Machine-learning estimates, not calculations

crystal, case, theory, association energy for S_C(0) + Be_i(0) → S_C–Be_i(0) [eV]
diamond, S on C's site next to interstitial Be, surrogate HSE06, 1.63